Machine-learning estimates for materials that may not exist:

Q: What does ML-r²SCAN+rVV10 give for C4H2Se4I2 in P21/c?
A: The distance to the next conduction band is 0.0 eV.